Within ML-DFT-HSE06, a cerium-for-indium substitution in monoclinic InVO4 (indium vanadate) (P2/c, monoclinic) (remark: further charges may be stable) is found to have a (0/+) CTL above the VBM of 2.1 eV. Within ML-r2SCAN+rVV10, the (010) surface of Ag2CdSiS4 (P21/m) is found to have a valence band maximum below the vacuum level of 5.9 eV. Within ML-DFT-r2SCAN, Mg3Pt on an a-HfO2 substrate (remark: a learned potential made the glass) is found to have an unrelaxed Wad of 2.0 J m-2. S-Ge-Sb glass (23 at.% Ge and 8 at.% Sb, balance S) was studied in ML-r2SCAN+D3 (remark: a learned potential made the glass), where its formation energy per atom (ΔEf) equals -0.2 eV atom⁻¹. R-3m RbTbSe2(0001) on F-43m Li2AgSb(100) was studied in ML-r2SCAN+rVV10 (remark: this method failed a lab check), where its interface separation energy equals 0.4 J m-2. orthorhombic Al3 S1 Sb3 Zn1 (Pmn21, orthorhombic) was studied in ML-HSEsol (remark: without LO-TO splitting), where its top zone-centre optical mode equals 414 cm⁻¹. Y6FeSi2Se14 (P3) was studied in ML-r2SCAN and HSE06, where its high-frequency relative permittivity equals 7.0. monoclinic titanium iridium oxide TiIr2O6 (P21/c, monoclinic) was studied in ML-DFT-r2SCAN, where its K0 equals 254 GPa. Mn in Rh at 400 K was studied in ML-DFT-r2SCAN, where its free energy of grain boundary segregation equals -0.1 eV. Pm-3m VIr3(100) on P63/m Si3N4(10-10) was studied in ML-r2SCAN+rVV10 (remark: this method failed a lab check), where its interface separation energy equals 3.5 J m-2. P42/mnm TaO2(100) on P-3m1 Hf2N2S(0001), fit 2 was studied in ML-r2SCAN+rVV10 with HSE06 band edges (remark: this method failed a lab check), where its n-SBH equals -0.1 eV. triclinic Li1 O7 Rb1 S2 (P-1, triclinic) was studied in ML-DFT-r2SCAN, where its ion-clamped dielectric constant (r²SCAN) equals 2.2. Within ML-DFT-r2SCAN, Sr and Hf on each other's sites in SrHf(BO3)2 (R-3) (charge: 0) is found to have a formation energy of a pair of neighbouring anti-site defects of 3.3 eV. orthorhombic intermetallic CaCo2Ga3 (Cmcm, orthorhombic) was studied in ML-DFT-r2SCAN, where its bare plasma frequency ωpl equals 2.3 eV. Within ML-DFT-r2SCAN, Zr2FeNi3TeW2 (P4/n) is found to have a formation energy from the elements of -0.2 eV atom⁻¹. AlSb2O6 (P42/mnm) was studied in ML-DFT-r2SCAN, where its bulk resistivity at room temperature equals 30 uOhm cm.